TeSe5 (#5), point defect F_Se / ML-HSE06 hybrid DFT (remark: further charges may be stable) / transition level ε(−1/0) measured from the VBM 0.89 eV
AgZn2AlSe4 (#121), point defect V_Zn / ML-HSE06 hybrid DFT (remark: further charges may be stable) / transition level ε(−1/0) measured from the VBM 0.52 eV
BeCl2 (#72), point defect O_Cl / ML-DD-RSH-CAM (remark: further charges may be stable) / transition level ε(−1/0) measured from the VBM 4.11 eV
K6Hf2Zr6Mn3S22 (#156), point defect V_Mn / ML-HSE06 hybrid DFT (remark: further charges may be stable) / transition level ε(−1/0) measured from the VBM 0.37 eV
In(SeO3)(OH) (#2), point defect N_O / ML-r²SCAN with HSE06 band edges (remark: further charges may be stable) / transition level ε(−1/0) measured from the VBM 2.28 eV
CoAlSe2 (#122), point defect Al_Se / ML-r²SCAN with HSE06 band edges (remark: further charges may be stable) / transition level ε(−1/0) measured from the VBM 1.69 eV
MgZn2P2 (#164), point defect P_Zn / ML-HSE06 hybrid DFT (remark: further charges may be stable) / transition level ε(−1/0) measured from the VBM 0.85 eV
Mg2Si2As3P (#5), point defect Ru_Si / ML-DD-RSH-CAM (remark: further charges may be stable) / transition level ε(−1/0) measured from the VBM 1.44 eV
Tl4Y3ScS8 (#166), point defect F_S / ML-HSE06 hybrid DFT (remark: further charges may be stable) / transition level ε(−1/0) measured from the VBM 1.78 eV
BaGa2(P2O7)2 (P-1), P on Ba's site / ML-r²SCAN with HSE06 band edges (remark: further charges may be stable) / transition level ε(−1/0) measured from the VBM 4.58 eV
Ga3AlN4 (Cm), Mg on Al's site / ML-r²SCAN with HSE06 band edges (remark: further charges may be stable) / transition level ε(−1/0) measured from the VBM 0.50 eV
BaLaAsSe (#160), point defect Pt_La / ML-HSE06 hybrid DFT (remark: further charges may be stable) / transition level ε(−1/0) measured from the VBM 0.52 eV
Ca2GeO4 (Fddd), interstitial O / ML-HSE06 hybrid DFT (remark: further charges may be stable) / transition level ε(−1/0) measured from the VBM 3.01 eV
CaMgGe (Pnma), interstitial H / ML-HSE06 hybrid DFT (remark: further charges may be stable) / transition level ε(−1/0) measured from the VBM 0.00 eV
gamma-TaON, point defect W_Ta / ML-HSE06 hybrid DFT (remark: further charges may be stable) / transition level ε(−1/0) measured from the VBM 3.20 eV
C8H4N8 (#4), point defect V_C / ML-r²SCAN with HSE06 band edges (remark: further charges may be stable) / transition level ε(−1/0) measured from the VBM 3.38 eV
BaLa2S4 (#227), point defect Ba_La / ML-r²SCAN with HSE06 band edges (remark: further charges may be stable) / transition level ε(−1/0) measured from the VBM 0.67 eV
Cu2SiS3 (Cmc21), Br on S's site / ML-r²SCAN with HSE06 band edges (remark: further charges may be stable) / transition level ε(−1/0) measured from the VBM 1.51 eV
Zn2Si2SbAs3 (#5), point defect C_Sb / ML-r²SCAN with HSE06 band edges (remark: further charges may be stable) / transition level ε(−1/0) measured from the VBM 0.01 eV
SrHgSbF (C2), F vacancy / ML-HSE06 hybrid DFT (remark: further charges may be stable) / transition level ε(−1/0) measured from the VBM 0.88 eV
FrSbH2Cl8 (#2), point defect V_H / ML-r²SCAN+rVV10 with HSE06 band edges (remark: further charges may be stable) / transition level ε(−1/0) measured from the VBM 2.23 eV
YTaO4 (#13), point defect W_Ta / ML-HSE06 hybrid DFT (remark: further charges may be stable) / transition level ε(−1/0) measured from the VBM 4.64 eV
BaHfF6 (#67), point defect Al_Hf / ML-HSE06 hybrid DFT (remark: further charges may be stable) / transition level ε(−1/0) measured from the VBM 2.02 eV
CrMo4O15 (#1), point defect Cl_O / ML-HSE06 hybrid DFT (remark: further charges may be stable) / transition level ε(−1/0) measured from the VBM 2.96 eV
ZrNBr (#166), point defect C_N / ML-r²SCAN+rVV10 with HSE06 band edges (remark: further charges may be stable) / transition level ε(−1/0) measured from the VBM 0.94 eV
Mg2C (Fm-3m), B on C's site / ML-r²SCAN with HSE06 band edges (remark: further charges may be stable) / transition level ε(−1/0) measured from the VBM 0.65 eV
K2LiAlH6 (#166), point defect Eu_Li / ML-DD-RSH-CAM (remark: further charges may be stable) / transition level ε(−1/0) measured from the VBM 5.12 eV
ordered Ga1.5Al0.5O3 (#2), point defect N_O / ML-r²SCAN with HSE06 band edges (remark: further charges may be stable) / transition level ε(−1/0) measured from the VBM 2.25 eV
kotoite (Mg3(BO3)2), point defect As_O / ML-HSE06 hybrid DFT (remark: further charges may be stable) / transition level ε(−1/0) measured from the VBM 3.77 eV
ScNiSb (#216), point defect Co_Sb / ML-HSE06 hybrid DFT (remark: further charges may be stable) / transition level ε(−1/0) measured from the VBM 0.06 eV
ScN (#194), point defect C_N / ML-r2SCAN meta-GGA (remark: further charges may be stable) / transition level ε(−1/0) measured from the VBM 0.64 eV
ZnMo2O7 (#4), point defect Li_Zn / ML-r²SCAN with HSE06 band edges (remark: further charges may be stable) / transition level ε(−1/0) measured from the VBM 1.38 eV